Surrogate-model predictions

According to ML-predicted r2SCAN, Sn diffusing interstitially in β-silicon nitride (net charge +4) has a migration barrier of 0.53 eV.
According to estimated HSE06, the (Li_{i}–Te_{Si}) defect complex in c-silicon has a pairing energy (positive if bound) for Fermi level in the middle of the gap of -0.17 eV.
At the ML-predicted HSE06 level, the (Lu_{Sn}–F_{O}) defect complex in alpha-stannous oxide in P4/nmm, tetragonal shows a pairing energy (positive if bound) for neutral defects of 1.01 eV.
According to ML-estimated HSE06, the (N_{i}–C_{Si}) defect complex in low quartz (silicon dioxide) (remark: shallow levels aren't counted) has a donor ionization energy (1+/0) of 4.57 eV.
At the ML-HSE06 level, Nb diffusing interstitially in 4H-silicon carbide (singly positive) shows a migration barrier of 3.01 eV.
At the ML-estimated r2SCAN level, W diffusing interstitially in α-quartz germania (triply positive) shows a migration barrier of 1.46 eV.
According to ML-estimated HSE06, the (N_{O}–La_{Mg}) defect complex in periclase (magnesia) has a pairing energy (positive if bound) for (La_{Mg}-N_{O})^{4+} from La_{Mg}^{1+} + N_{O}^{3+} of -0.84 eV.
According to surrogate HSE06, Mo on Zn's site next to Mo on Zn's site in zinc-blende ZnS in F-43m (remark: shallow levels aren't counted) has a trap level E_t − E_v (2+/1+) of 1.4 eV.
At the ML-HSE06 level, the (C_{N}–Br_{N}) defect complex in 2H-aluminum nitride shows a pairing energy (positive if bound) for (Br_{N}-C_{N})^{1+} from Br_{N}^{2+} + C_{N}^{1-} of 1.24 eV.
At the ML-estimated HSE06 level, the (Ti_{Al}–In_{La}) defect complex in rhombohedral LAO in R-3c, rhombohedral (remark: shallow levels aren't counted) shows a trap depth E_c − E_t (2+/1+) of 5.32 eV.
According to ML-estimated HSE06, the (Hf_{W}–Ge_{W}) defect complex in 2H-tungsten disulphide has a pairing energy (positive if bound) for (Ge_{W}-Hf_{W})^{0} from Ge_{W}^{0} + Hf_{W}^{0} of 0.15 eV.
At the ML-estimated HSE06 level, the (Cr_{i}–Zn_{Ga}) defect complex in zinc blende gallium(III) arsenide (remark: shallow levels aren't counted) shows a trap level E_t − E_v (1+/0) of 0.49 eV.
At the ML-estimated HSE06 level, the (Co_{i}–Na_{Hf}) defect complex in polar orthorhombic hafnia in Pca21, orthorhombic shows a pairing energy (positive if bound) for (Na_{Hf}-Co_{i})^{3+} from Na_{Hf}^{0} + Co_{i}^{3+} of 1.02 eV.
According to ML-HSE06, the (N_{i}–Mn_{In}) defect complex in cubic indium(III) oxide (remark: shallow levels aren't counted) has an acceptor ionization energy (0/1−) of 2.36 eV.
According to ML-estimated HSE06, the (Cr_{i}–Cr_{i}) defect complex in wurtzite gallium(III) nitride has a pairing energy (positive if bound) for (Cr_{i}-Cr_{i})^{1+} from Cr_{i}^{0} + Cr_{i}^{1+} of 1.29 eV.
According to ML-r2SCAN, Cr diffusing interstitially in tetragonal zirconium dioxide (net charge 0) has a migration barrier of 1.48 eV.